Estimates from a network trained on simulations for materials that may not exist (not first-principles results)

| compound | symmetry | case | functional | work function φ [eV] |
|---|---|---|---|---|
| Ga<sub>2</sub>Cu (100) | Fd-3m | - | ML-r²SCAN | 4.35 |
| Au<sub>2</sub>La<sub>6</sub>CN (001) | P2<sub>1</sub>/c | - | ML-r²SCAN | 2.44 |
| MoNbIn | P4/nmm | (001) surface | ML-r²SCAN | 3.87 |
| Cr<sub>2</sub>SnTe<sub>4</sub> (0001) | R-3m | - | ML-r2SCAN+rVV10 | 4.99 |
| Ni8Ru2B | Imm2 | (010) surface | ML-r²SCAN | 4.77 |
| Sn<sub>3</sub>Pd<sub>4</sub>ScSr<sub>2</sub> (112) | P-4m2 | - | ML-r²SCAN | 3.61 |
| Pt2Al3Si | R3m | (0001) surface | ML-r²SCAN | 4.46 |
| Zr7TiAs8Pd8 | Pnma | (112) surface | ML-GGA-PBEsol | 4.29 |
| Al12I3N3O2 | P1 | (321) surface | ML-r²SCAN | 4.06 |
| Sn<sub>2</sub>Pd<sub>9</sub>Te (102) | P4/mmm | - | ML-r²SCAN | 4.59 |
| SnV<sub>8</sub>Ta<sub>3</sub> (20-23) | P3m1 | - | ML-r²SCAN | 3.97 |
| LuCr2Sn4 | I4/mmm | (001) surface | ML-r²SCAN | 4.22 |
| La<sub>10</sub>K<sub>4</sub>S<sub>11</sub> (0001) | P-3m1 | - | ML-r2SCAN+rVV10 | 2.82 |
| AlTbSi (210) | Pnma | - | ML-r²SCAN | 3.96 |
| Tl<sub>2</sub>Mg<sub>3</sub>Se (520) | P4<sub>1</sub>32 | - | ML-r²SCAN | 3.64 |
| Sn<sub>3</sub>Pd<sub>2</sub>RhSc<sub>3</sub> (10-11) | P-62m | - | ML-r²SCAN | 3.87 |